Properties predicted by machine learning for possibly hypothetical materials (not first-principles results)

ML-r2SCAN+U run on CaCoGe2O6 [C2/c] (remark: without LO-TO splitting) finished: top optical phonon = 849 cm-1
ML-DFT (r2SCAN) run on Zr4AgC3 [P63/mmc, #194] (remark: without LO-TO splitting) finished: top optical phonon = 600 cm-1
ML-DFT (r2SCAN) run on C9H11Cl3N2O5 [P-1, #2] (remark: without LO-TO splitting) finished: top optical phonon = 3400 cm-1
ML-DFT (r2SCAN) run on MgSeO4·2H2O [I-43d, #220] (remark: without LO-TO splitting) finished: top optical phonon = 3630 cm-1
ML-r2SCAN+rVV10 run on TlPbTiTaS6 [P21/m, #11] (remark: without LO-TO splitting) finished: top optical phonon = 410 cm-1
ML-r2SCAN+rVV10 run on Rb2Ce2S5 [Cmce, #64] (remark: without LO-TO splitting) finished: top optical phonon = 325 cm-1
ML-r2SCAN+rVV10 run on Sr3In3TeSe3S2 [Pna21, #33] (remark: without LO-TO splitting) finished: top optical phonon = 287 cm-1
ML-DFT (r2SCAN) run on LaPt4Al3 [R-3m, #166] (remark: without LO-TO splitting) finished: top optical phonon = 357 cm-1
ML-DFT (r2SCAN) run on K2MgV2O7 [P42/mnm] (remark: without LO-TO splitting) finished: top optical phonon = 991 cm-1
ML-DFT (r2SCAN) run on Ti4Sb3 [Cmmm, #65] (remark: without LO-TO splitting) finished: top optical phonon = 290 cm-1
ML-r2SCAN+rVV10 run on lithium gallium telluride (LiGaTe2) [I-42d, #122] (remark: without LO-TO splitting) finished: top optical phonon = 321 cm-1
ML-DFT (r2SCAN) run on Y3NiGaS7 [Fddd] (remark: without LO-TO splitting) finished: top optical phonon = 390 cm-1
ML-DFT (r2SCAN) run on Ba2YMoO6 [P21/c] (remark: without LO-TO splitting) finished: top optical phonon = 790 cm-1
ML-DFT (r2SCAN) run on silver thiophosphate (Ag3PS4) [Pmn21, #31] (remark: without LO-TO splitting) finished: top optical phonon = 527 cm-1
ML-DFT (r2SCAN) run on LiTi2N3 [P-3m1, #164] (remark: without LO-TO splitting) finished: top optical phonon = 712 cm-1
ML-r2SCAN+U run on RbCrSb2S7 [P2/c, #13] (remark: without LO-TO splitting) finished: top optical phonon = 409 cm-1
ML-r2SCAN+rVV10 run on Rb2PtI2Cl4 [I4/mmm, #139] (remark: without LO-TO splitting) finished: top optical phonon = 315 cm-1
ML-DFT (r2SCAN) run on RbEu3F10 [Fm-3m, #225] (remark: without LO-TO splitting) finished: top optical phonon = 477 cm-1
ML-DFT (r2SCAN) run on KRb3TlIn3Se9 [P-1] (remark: without LO-TO splitting) finished: top optical phonon = 250 cm-1
ML-DFT (r2SCAN) run on Rb2Pt(NpO3)6 [R-3, #148] (remark: without LO-TO splitting) finished: top optical phonon = 735 cm-1
ML-DFT (r2SCAN) run on LaMnN3 [P-1] (remark: without LO-TO splitting) finished: top optical phonon = 1281 cm-1
ML-DFT (r2SCAN) run on Ra2La(CO3)3F [P21/m, #11] (remark: without LO-TO splitting) finished: top optical phonon = 1532 cm-1
ML-r2SCAN+U run on BiCoTeO6 [P-31c, #163] (remark: without LO-TO splitting) finished: top optical phonon = 708 cm-1
ML-r2SCAN+U run on NaNiSbO4 [R-3, #148] (remark: without LO-TO splitting) finished: top optical phonon = 689 cm-1
ML-r2SCAN+rVV10 run on AgIn4GaS8 [P-42m] (remark: without LO-TO splitting) finished: top optical phonon = 370 cm-1
ML-r2SCANh run on Li7NbTe6 [R3, #146] (remark: without LO-TO splitting) finished: top optical phonon = 380 cm-1
ML-DFT (r2SCAN) run on NaSr3TaO6 [R-3c, #167] (remark: without LO-TO splitting) finished: top optical phonon = 716 cm-1
ML-hybrid DFT (HSE06) run on Ca6SiGe2Te12 [P212121, #19] (remark: without LO-TO splitting) finished: top optical phonon = 345 cm-1
ML-r2SCAN+rVV10 run on ordered BaTe0.25Se0.75 [Cmmm, #65] (remark: without LO-TO splitting) finished: top optical phonon = 141 cm-1
ML-r2SCAN+U run on SiTl2NiF6 [Fm-3m, #225] (remark: without LO-TO splitting) finished: top optical phonon = 625 cm-1
ML-DFT (r2SCAN) run on BeSnAsP [Cc, #9] (remark: without LO-TO splitting) finished: top optical phonon = 566 cm-1
ML-r2SCAN+U run on MgVO2 [P4/mmm, #123] (remark: without LO-TO splitting) finished: top optical phonon = 524 cm-1